AlGaSb (Al fraction 0.875)/MgSSe (Se fraction 0.75) interface on In₀.₈₇₅Ga₀.₁₂₅As(001) by ML-HSE06 + spin-orbit coupling (remark: this method failed a lab check) → conduction band lineup (MgS₀.₂₅Se₀.₇₅ measured from Al₀.₈₇₅Ga₀.₁₂₅Sb) -0.26 eV
ordered In₀.₇₅Al₀.₂₅P (P4̄3m), magnesium interstitial by an ML model of the study of a defect (r²SCAN, against HSE06's band edges) (remark: further charges may be stable) → E_form (mid-gap Fermi level, growth conditions favoring the defect) 1.53 eV
Zr₃Sc₄Au₃Se₅S₅ (P6̄m2) by ML-r²SCAN+rVV10 → predicted Eg 0.00 eV
CaLaSiNiIr₂ (Pmmn) by ML-r²SCAN, quasi-harmonic to first order → average linear CTE at 300 K (r2SCAN) 9.4 ppm/°C
CuNi₂CrO₆ (P1) by ML-r²SCAN+U → E_f -1.27 eV per atom
La₄Rh₃/Ge(111) interface by ML-r²SCAN with HSE06 band edges (remark: this method failed a lab check) → n-type Schottky barrier 0.42 eV
C₈H₈Cl₂Ca₂OSTe (P1̄) by ML-hybrid DFT (HSE06) → predicted Eg 3.22 eV
C₁₁H₁₀N₂O₄ (P1̄) by ML-r²SCAN+rVV10 → me* 6.7 m0